Surrogate-model predictions

Crystal; Space group; Case; Theory; Remark; Transition level above valence band (+4/0) [eV]
monoclinic HfO2; P21/c; complex of C in place of one O atom and W substituting for Hf; ML-HSE06; shallow levels aren't counted; 2.34